Machine-learning estimates, not calculations

Calculations on the tetragonal Ti5Se4(100)/cubic PdAs2(110) interface with ML-estimated r2SCAN+rVV10 yield a work of separation per unit area of 1.05 J/m2.